Approximate values from a learned model for possibly hypothetical materials (not first-principles results)

Calculations on C₂₆H₃₈N₆S₂ (I4̄m2) with ML-r²SCAN+rVV10 yield a splitting of the top two valence bands of 0.01 eV. With ML-r2SCAN, we obtain for LaAg₂GaS₄ (P2/m) a splitting of the top two valence bands of 0.43 eV. With ML-r2SCAN, we obtain for HfTiSiO₆ (P2₁2₁2) a splitting of the top two valence bands of 0.00 eV. Calculations on Cs₂Tl₃I₅ (C2/m) with ML-r²SCAN+rVV10 yield a splitting of the top two valence bands of 0.14 eV. Calculations on LaZrTi₃Nb₄Al₃O₂₄ (C2/c) with ML-r2SCAN yield a splitting of the top two valence bands of 0.00 eV. Calculations on PuZnP₃Cl₂ (Pnn2) with ML-r2SCAN yield a splitting of the top two valence bands of 0.00 eV. Calculations on Ra4Ta2O9 (P-3c1) with ML-r2SCAN yield a splitting of the top two valence bands of 0.00 eV. Calculations on Sr6InN5 (P63/mcm) with ML-r2SCAN yield a splitting of the top two valence bands of 0.00 eV. Calculations on Na2PdTiF8 (P-1) with ML-r2SCAN yield a splitting of the top two valence bands of 0.17 eV. With ML-r²SCAN+rVV10, we obtain for BaSrInSe4 (P21) a splitting of the top two valence bands of 0.00 eV. With ML-r²SCAN+rVV10, we obtain for K₂NaLuBi₂ (Ibam) a splitting of the top two valence bands of 0.44 eV. Calculations on Mg₃HfO₂(BO₃)₂ (P2₁/c) with ML-r²SCAN+rVV10 yield a splitting of the top two valence bands of 0.00 eV. Calculations on Li₄CuAsBr₂ (Immm) with ML-r2SCAN yield a splitting of the top two valence bands of 0.24 eV. Calculations on RbSr₂ClO₆ (R3̄) with ML-r2SCAN yield a splitting of the top two valence bands of 0.02 eV. Calculations on SHCl5Sr2 (P21) with ML-r²SCAN+rVV10 yield a splitting of the top two valence bands of 0.00 eV. Calculations on K₆SeSF₂ (P1) with ML-r2SCAN yield a splitting of the top two valence bands of 0.01 eV. With ML-r2SCAN, we obtain for Cs3K2ReO6 (C2) a splitting of the top two valence bands of 0.01 eV. With ML-r2SCAN, we obtain for Na₃Li₉Al₄F₂₄ (C2/c) a splitting of the top two valence bands of 0.00 eV. Calculations on Cs2SnS3 (C2/m) with ML-r²SCAN+rVV10 yield a splitting of the top two valence bands of 0.00 eV. Calculations on LiY₂ZrON₃ (P1) with ML-r²SCAN+rVV10 yield a splitting of the top two valence bands of 0.03 eV. Calculations on Na₂LiPSe (P1) with ML-r²SCAN+rVV10 yield a splitting of the top two valence bands of 0.21 eV. Calculations on ZnSnF₆ (R3̄) with ML-r2SCAN yield a splitting of the top two valence bands of 0.01 eV. With ML-r2SCAN, we obtain for SrGd₁₂O₁₉ (P6₃mc) a splitting of the top two valence bands of 0.00 eV. Calculations on C16H12O (P-1) with ML-r²SCAN+rVV10 yield a splitting of the top two valence bands of 0.08 eV.